Machine-learning estimates, not calculations

ML-estimated HSE06 run on 4H-SiC (P63mc), Li on Si's site next to interstitial C finished: complex binding energy with E_F at the valence band's top = 3.97 eV